Estimates for ideal, clean interfaces

film of Fm-3m Rh(111) on Fm-3m Al(110) by ML-predicted r2SCAN+rVV10 -> W_sep 4.68 J m-2
film of Pm-3n Cr3Si(100) on Fm-3m HfB12(100) by ML-predicted r2SCAN+rVV10 -> W_sep 4.63 J m-2
film of Fm-3m MgSe(100) on Pm-3m CsPbF3(100) by ML-predicted r2SCAN+rVV10 -> W_sep 0.54 J m-2
film of Im-3m Ra(110) on P63/mmc K3Sb(0001) by ML-predicted r2SCAN+rVV10 (remark: this method failed a lab check: work of separation) -> W_sep 0.28 J m-2
film of Cmcm CaTi2O4(021) on P63/mmc Ti2GaC(0001) by ML-predicted r2SCAN+rVV10 -> W_sep 3.47 J m-2
film of I4/m Ti5Se4(110) on P63/mmc Ru2B3(10-12) by ML-predicted r2SCAN+rVV10 -> W_sep 2.01 J m-2
film of Pnma IrSi(011) on P63/m Nb3S4(11-20) by ML-predicted r2SCAN+rVV10 -> W_sep 1.33 J m-2
film of P63/mmc Sr(10-10) on P63/mmc Re(0001) by ML-predicted r2SCAN+rVV10 -> W_sep 2.26 J m-2
film of R-3m RbDyS2(11-20) on C2/m AlNbO4(001) by ML-predicted r2SCAN+rVV10 -> W_sep 0.6 J m-2
film of P63/mmc Ta3AlC2(0001) on P63mc GaN(10-10) by ML-predicted r2SCAN+rVV10 (remark: this method failed a lab check: work of separation) -> W_sep 3.86 J m-2
film of Pm-3n Mo3Ga(110) on P42/nmc Nb4O5(100) by ML-predicted r2SCAN+rVV10 -> W_sep 4.01 J m-2
film of P63/mmc MnBi(10-10) on Fm-3m SrCl2(110) by ML-predicted r2SCAN+rVV10 (remark: this method failed a lab check: work of separation) -> W_sep 0.38 J m-2
film of Cmcm LaRh(001) on Pnma LaLuO3(001) by ML-predicted r2SCAN+rVV10 (remark: this method failed a lab check: work of separation) -> W_sep 1.59 J m-2
Y(0001) on Zr-ended SrZrO3(010) (orthorhombic perovskite structure) by ML-predicted r2SCAN+rVV10 (remark: this method failed a lab check: a work of adhesion's change between two substrates) -> W_sep 1.88 J m-2
film of P6/mmm TiB2(0001) on P21/m Ir4Si5(001) by ML-predicted r2SCAN+rVV10 -> W_sep 5.08 J m-2
film of I4/mmm In(110) on Pbcn V2C(111) by ML-predicted r2SCAN+rVV10 -> W_sep 2.55 J m-2
film of P42/mnm RuIn3(001) on Immm K2PtS2(001) by ML-predicted r2SCAN+rVV10 -> W_sep 0.83 J m-2
film of I4/mmm MoSi2(110) on Pm-3n Mo3Si(111) by ML-predicted r2SCAN+rVV10 -> W_sep 4.13 J m-2
Pm-3m TiTc(111) on I4/mmm HfH2(101) by ML-predicted r2SCAN+rVV10 -> W_sep 3.31 J m-2
film of Pa-3 ZnSe2(110) on R3m RbIO3(11-20) by ML-predicted r2SCAN+rVV10 -> W_sep 0.72 J m-2
film of Cmcm Pd3Te2(110) on Fm-3m NdS(100) by ML-predicted r2SCAN+rVV10 -> W_sep 1.49 J m-2
P63/mmc Ho(0001) on R-3m Sr3P2O8(0001) by ML-predicted r2SCAN+rVV10 (remark: this method failed a lab check: work of separation) -> W_sep 0.85 J m-2
I-42m V3S(110) on I4/mmm Sr4As2O(001) by ML-predicted r2SCAN+rVV10 (remark: this method failed a lab check: work of separation) -> W_sep 1.04 J m-2
F-43m AgI(110) on P21/c Ag2SiS3(001) by ML-predicted r2SCAN+rVV10 -> W_sep 0.22 J m-2